Surrogate-model predictions for possibly hypothetical materials (not first-principles results)

With ML-r²SCAN+rVV10, we obtain for single-layer arsenene on a MoSi₂(110) electrode an unrelaxed separation energy per unit area of 1.36 J m⁻².